formula & space group & system & theory & HSE06-D4 adsorption energy of CO [eV] \\
\hline
HgTe$_{2}$ & Pnnm & (120) surface plane & an ML model of the study of adsorption in HSE06+D4 (starting from r2SCAN's structures) & -0.17 \\